Estimated by a model fitted to DFT

zircon (ZrSiO4), Fe_i–Sb_Si pair
functional: ML-HSE06
remark: shallow levels aren't counted
(4+/3+) thermodynamic transition level above the valence band edge: 0.84 eV

InP, Li_i–Ga_P pair
functional: ML-HSE06
remark: shallow levels aren't counted
(+/0) thermodynamic transition level above the valence band edge: 0.55 eV

InGaZnO4 in P2/m, Li on Ga's site next to Sn on Ga's site, an ordered alloy
functional: ML-HSE06
remark: shallow levels aren't counted
(0/-) thermodynamic transition level above the valence band edge: 0.76 eV

rutile SnO2 in P42/mnm, Si_Sn–N_O pair
functional: surrogate HSE06
remark: shallow levels aren't counted
(5+/4+) thermodynamic transition level above the valence band edge: 0.52 eV

HfZrO4 in Pc, Fe on Hf's site next to W on Hf's site, an ordered alloy
functional: estimated HSE06
remark: shallow levels aren't counted
(3+/2+) thermodynamic transition level above the valence band edge: 0.43 eV

wurtzite GaN in P63mc, C on Ga's site next to Ca on Ga's site
functional: ML-HSE06
remark: shallow levels aren't counted
(+/0) thermodynamic transition level above the valence band edge: 0.83 eV

AlN, Y_Al–Sc_Al pair
functional: ML-predicted HSE06
remark: shallow levels aren't counted
(0/-) thermodynamic transition level above the valence band edge: 5.48 eV

GaAs, Te_As–Mn_Ga pair
functional: estimated HSE06
remark: shallow levels aren't counted
(+/0) thermodynamic transition level above the valence band edge: 0.09 eV

monoclinic HfO2 in P21/c, N_i–V_O pair
functional: ML-HSE06
remark: shallow levels aren't counted
(3+/+) thermodynamic transition level above the valence band edge: 1.59 eV

Si2N2O in Cmc21, La on Si's site next to Si on N's site
functional: ML-estimated HSE06
remark: shallow levels aren't counted
(+/0) thermodynamic transition level above the valence band edge: 2.27 eV

Ge, Te_Ge–Bi_Ge pair
functional: estimated HSE06
remark: shallow levels aren't counted
(3+/+) thermodynamic transition level above the valence band edge: 0.24 eV

BN in F-43m, Se_N–Ga_N pair
functional: estimated HSE06
remark: shallow levels aren't counted
(+/0) thermodynamic transition level above the valence band edge: 2.62 eV

4H-SiC, O_i–Ge_C pair
functional: surrogate HSE06
remark: shallow levels aren't counted
(+/0) thermodynamic transition level above the valence band edge: 0.78 eV

wurtzite BeO in P63mc, Zr_Be–Lu_Be pair
functional: estimated HSE06
remark: shallow levels aren't counted
(2-/3-) thermodynamic transition level above the valence band edge: 9.16 eV

zincblende SiGe, vanadium at an interstitial site adjacent to germanium-site phosphorus, modeled as an ordered alloy
functional: ML-predicted HSE06
remark: shallow levels aren't counted
(+/0) thermodynamic transition level above the valence band edge: 0.8 eV

hexagonal GeO2, Ga_Ge–Cd_Ge pair
functional: surrogate HSE06
remark: shallow levels aren't counted
(2-/3-) thermodynamic transition level above the valence band edge: 3.81 eV

hexagonal La2O3 in P-3m1, N_O–Be_La pair
functional: ML-HSE06
remark: shallow levels aren't counted
(4+/3+) thermodynamic transition level above the valence band edge: 1.54 eV

monoclinic ZrO2 in P21/c, V_Zr–Lu_Zr pair
functional: ML-HSE06
remark: shallow levels aren't counted
(-/3-) thermodynamic transition level above the valence band edge: 2.16 eV

corundum (Al2O3), vanadium at an interstitial site adjacent to aluminum-site germanium
functional: ML-HSE06
remark: shallow levels aren't counted
(2+/+) thermodynamic transition level above the valence band edge: 4.52 eV

alpha-quartz SiO2, P_Si–Nb_Si pair
functional: surrogate HSE06
remark: shallow levels aren't counted
(+/0) thermodynamic transition level above the valence band edge: 4.67 eV

bixbyite Y2O3, V_O–Ti_Y pair
functional: surrogate HSE06
remark: shallow levels aren't counted
(3+/2+) thermodynamic transition level above the valence band edge: 3.09 eV

beta-Ga2O3 in C2/m, Cl_i–Al_Ga pair
functional: estimated HSE06
remark: shallow levels aren't counted
(+/0) thermodynamic transition level above the valence band edge: 2.77 eV

zinc-blende GaSb in F-43m, W on Ga's site next to interstitial Li
functional: ML-HSE06
remark: shallow levels aren't counted
(+/0) thermodynamic transition level above the valence band edge: 0.41 eV

diamond cubic Si in Fd-3m, Ge on Si's site next to Mg on Si's site
functional: ML-estimated HSE06
remark: shallow levels aren't counted
(-/2-) thermodynamic transition level above the valence band edge: 0.73 eV